I-42d CuGaS2(101) with a Pn-3m Cu2O(110) overlayer | ML-r²SCAN+rVV10 with HSE06 band edges | E_v(film) - E_v(substrate) 0.2 eV
F-43m BeSe(111)A with a R-3c Ga2O3(01-12) overlayer, coincidence cell 2 | ML-r²SCAN+rVV10 with HSE06 band edges | E_v(film) - E_v(substrate) -3.0 eV
I4/mmm La2O2Te(103) on P4mm BaTiO3(100) | ML-r²SCAN+rVV10 with HSE06 band edges | E_v(film) - E_v(substrate) 2.5 eV
P4_2/m PdS(101) with a R-3c AlF3(10-14) overlayer, coincidence cell 2 | ML-r²SCAN+rVV10 with HSE06 band edges | E_v(film) - E_v(substrate) -5.6 eV
P-4m2 AlInP2(112) [zincblende (110)] with a P4/nmm LaOCl(001) overlayer | ML-r²SCAN+rVV10 with HSE06 band edges | E_v(film) - E_v(substrate) -2.5 eV
Pnma LaAsTe(001) with a C2/m SrBi2O4(100) overlayer | ML-r²SCAN+rVV10 with HSE06 band edges | E_v(film) - E_v(substrate) -2.6 eV
Fm-3m Ba2MgWO6(100) with a F-43m CdS(110) overlayer, coincidence cell 3 | ML-r²SCAN+rVV10 with HSE06 band edges | E_v(film) - E_v(substrate) 1.3 eV
P6_3/mmc MoTe2(0001) with a Fd-3m Ag2MoO4(110) overlayer | ML-r²SCAN+rVV10 with HSE06 band edges | E_v(film) - E_v(substrate) -0.9 eV
I4/mmm Na4OI2(001) with a Fm-3m AgBr(100) overlayer | ML-r²SCAN+rVV10 with HSE06 band edges | E_v(film) - E_v(substrate) 0.2 eV
Fm-3m NaF(100) on Aea2 Si2CN4(100), fit 2 | ML-r²SCAN+rVV10 with HSE06 band edges | E_v(film) - E_v(substrate) -2.7 eV
I4/mmm CaO2(001) on P3221 SiO2(10-11), fit 2 | ML-r²SCAN+rVV10 with HSE06 band edges | E_v(film) - E_v(substrate) 2.0 eV
I2_13 Hg3S2Cl2(100) with a Pmn2_1 AgCu2PS4(010) overlayer | ML-r²SCAN+rVV10 with HSE06 band edges | E_v(film) - E_v(substrate) 1.5 eV